Surrogate-model predictions

Q: What does ML-predicted r2SCAN+rVV10 give for Pmn21 Ag3AsS4(010) on Pnnm PtO2(010)?
A: The ideal work of separation is 0.8 J m⁻².

Task: estimate the ML-predicted r2SCAN+rVV10 result for F-43m TmNiSb(100) on Immm RbO(001).
Answer: ideal work of separation 0.5 J m⁻²

Q: What does ML-predicted r2SCAN+rVV10 give for Fm-3m TbTe(100) on Im-3m Na(100)?
A: The ideal work of separation is 0.6 J m⁻².

Task: estimate the ML-predicted r2SCAN+rVV10 result for La(001) on MgF2(101) (rutile structure) (remark: this method failed a lab check: a work of adhesion's change between two substrates).
Answer: ideal work of separation 0.7 J m⁻²

Task: estimate the ML-predicted r2SCAN+rVV10 result for C2/m CoGe(110) on F-43m NiMnSb(111).
Answer: ideal work of separation 3.4 J m⁻²

Q: What does ML-predicted r2SCAN+rVV10 give for P6/mmm BaAg5(11-21) on Pm-3m TbZn(110)?
A: The ideal work of separation is 1.9 J m⁻².

Q: What does ML-predicted r2SCAN+rVV10 give for Ca(100) on Ta2C(0001)?
A: The ideal work of separation is 2.1 J m⁻².

Task: estimate the ML-predicted r2SCAN+rVV10 result for CoSn2(101) on CrB(010).
Answer: ideal work of separation 3 J m⁻²

Q: What does ML-predicted r2SCAN+rVV10 give for PdCoO2(0001) on HfSe2(0001) (remark: this method failed a lab check: work of separation)?
A: The ideal work of separation is 2 J m⁻².

Q: What does ML-predicted r2SCAN+rVV10 give for Ir(111) on Pd4Se(001)?
A: The ideal work of separation is 3.8 J m⁻².

Q: What does ML-predicted r2SCAN+rVV10 give for TaN(10-10) (P-62m) on YPt3(111)?
A: The ideal work of separation is 4.6 J m⁻².

Task: estimate the ML-predicted r2SCAN+rVV10 result for Cu2ZnSiTe4(110) on LaLuO3(001).
Answer: ideal work of separation 0.9 J m⁻²